Approximate values from a learned model:

ML-r²SCAN gives CsU2O4F5 [Cmcm] a ΔE_f of -3.51 eV atom⁻¹.
an ML model of a dielectric-dependent hybrid+SOC predicts that the BiSc0.5Al0.5O3/Ba0.5Sr0.5Zr0.25Sn0.75O3 heterojunction on BiAl0.5Sc0.5O3(001) (remark: this method failed a lab check) has an E_v(first layer) - E_v(second layer) of 1.59 eV.
ML-r²SCAN+rVV10 predicts that a two-layer AgGaP2Se6 slab (remark: this method failed a lab check) has a work of separation of 0.266 J m⁻².
ML-HSE gives NiV(PO4)2 [P21/m] a predicted bandgap of 2.68 eV.
ML-r²SCAN+rVV10 predicts that Ba2PdS3 [Immm] has a bulk modulus B_0 of 55 GPa.
ML-r²SCAN predicts that Hf4SnSb [Cmmm] has a ΔE_f of -0.37 eV atom⁻¹.
ML-r²SCAN+rVV10 predicts that Hf2FePtSb2 [I-42d] has an average linear thermal expansion coefficient at 300 K of 7.2 ppm/K.
ML-r²SCAN with HSE06 band edges predicts that Ga2AsP(001) covered by Sc5Sn3 (remark: this method failed a lab check) has a Φ_Bn of 0.81 eV.
ML-RPBE predicts that the (110) face of RuAl2B [Pnma] has a DFT (RPBE) adsorption energy for S* of -1.78 eV.
ML-r²SCAN+rVV10 gives the (001) face of Rb6AlAs3 [P21/m] a surface energy γ of 0.30 J m⁻².
ML-r²SCAN+rVV10 with HSE06 band edges predicts that Sb(0001) on ZrSiO4(101) (zircon structure) has a Φ_Bn of 3.82 eV.
ML-r²SCAN with HSE06 band edges gives N on O's site in BaV2TeO8 [P21/c] (remark: further charges may be stable) a (1+/0) donor level above the valence band of 1.07 eV.
an ML model of a dielectric-dependent hybrid+SOC predicts that the Ca0.5Pb0.5Ti0.25Ge0.75O3/YIn0.25Al0.75O3 heterojunction on Sr0.5Pb0.5Hf0.25Ge0.75O3(001) (remark: this method failed a lab check) has an E_c(second layer) - E_c(first layer) of 2.66 eV.
ML-PBEsol+U predicts that CsVO(PO4) [P212121] (remark: without LO-TO splitting) has a highest optical phonon frequency at Γ of 1172 cm^-1.
ML-r²SCAN gives the (103) face of Ca2LaMg [I4/mmm] a workfunction of 2.93 eV.
ML-r²SCAN gives the (110) face of Ti3Al2 [P4/mbm] a workfunction of 4.06 eV.
ML-r²SCAN predicts that Ta3Fe6Ir5Rh3 [F-43m] has a ΔE_f of -0.37 eV atom⁻¹.
ML-r²SCAN+rVV10 gives HfTi4GeO12 [C2] a bulk modulus B_0 of 197 GPa.
ML-r²SCAN gives the (0001) face of Ca2BN2Cl [R-3m] an ionisation energy of 6.05 eV.
ML-r²SCAN predicts that Th8Tc3Te4S [R-3m] has a shear modulus of 34.1 GPa.
ML-r²SCAN with HSE06 band edges predicts that ZnO(0001) covered by NbO (remark: this method failed a lab check) has a Φ_Bn of -0.54 eV.
ML-DD-RSH-CAM gives antisite Te on the Ba sublattice in BaBeTe2 [I-42d] (remark: further charges may be stable) a (1+/0) donor level above the valence band of 0.35 eV.
ML-r²SCAN with HSE06 band edges gives GaAs(001) covered by Mo2N (remark: this method failed a lab check) a Φ_Bn of 0.66 eV.
ML-HSE06+SOC predicts that the Al0.3125In0.6875As/Ga0.5625In0.4375As heterojunction on In0.25Ga0.75As(001) (remark: this method failed a lab check) has an E_c(second layer) - E_c(first layer) of -0.22 eV.